Estimated by a model fitted to DFT

Q: What does ML-estimated r2SCAN+rVV10 give for rhombohedral Pt2Te3(0001) with a D022 NbGa3(101) overlayer?
A: The interfacial work of separation is 1.3 J/m².

Task: estimate the ML-estimated r2SCAN+rVV10 result for Fm-3m Co(111) on Pm-3m BaNbO3(111).
Answer: interfacial work of separation 3.2 J/m²